Estimated by a model fitted to DFT

ordered Hf0.5Zr0.5O2 (Pc), complex formed by Ag substituting for Hf and P substituting for Zr, compositionally ordered alloy; ML-predicted DFT-HSE06; E_b for (Ag_{Hf}–P_{Zr})⁴⁻ formed from Ag_{Hf}³⁻ + P_{Zr}⁻ (positive = bound): 0.19 eV
rutile GeO2 (P4_2/mnm), complex formed by Cd substituting for Ge and Y substituting for Ge; ML-estimated DFT-HSE06; E_b for (Cd_{Ge}–Y_{Ge})⁺ formed from Cd_{Ge}⁺ + Y_{Ge}⁰ (positive = bound): 0.88 eV
Si, complex formed by a substitutional P impurity and an interstitial C atom; ML-DFT-HSE06; E_b for neutral defects (positive = bound): 0.99 eV
ceria (CeO2) (Fm-3m), Cl on O's site next to In on Ce's site; ML-predicted DFT-HSE06; E_b for (Cl_{O}–In_{Ce})⁴⁺ formed from Cl_{O}³⁺ + In_{Ce}⁺ (positive = bound): 1.03 eV
Ge, complex formed by a substitutional Al impurity and a substitutional In impurity; ML-DFT-HSE06; E_b for neutral defects (positive = bound): -0.12 eV
wurtzite GaN (P63mc), Ca on Ga's site next to Hf on Ga's site; ML-DFT-HSE06; E_b for (Ca_{Ga}–Hf_{Ga})⁺ formed from Ca_{Ga}⁰ + Hf_{Ga}⁺ (positive = bound): 0.24 eV
monoclinic O2Zr, complex formed by S substituting for O and an interstitial Cu atom; ML-DFT-HSE06; E_b for (S_{O}–Cu_{i})²⁺ formed from S_{O}⁰ + Cu_{i}²⁺ (positive = bound): 0.46 eV
alpha-Al2O3 (R-3c), complex formed by Sn substituting for Al and Zn substituting for Al; surrogate DFT-HSE06; E_b for (Sn_{Al}–Zn_{Al})⁰ formed from Sn_{Al}⁺ + Zn_{Al}⁻ (positive = bound): 0.63 eV